Calculated results with some random noise added

## monoclinic HfO2, Si_Hf-Ta_Hf pair
approximate HSE06 results
remark: some electrons of Si_Hf–Ta_Hf(-3) may be the host's own; some electrons of Si_Hf(-2) may be the host's own
binding energy of the -3 complex: -0.07 eV

## diamond cubic Si [Fd-3m], Ag substituting for Si
approximate HSE06 results
transition level for -1/-2 relative to the VBM: 0.86 eV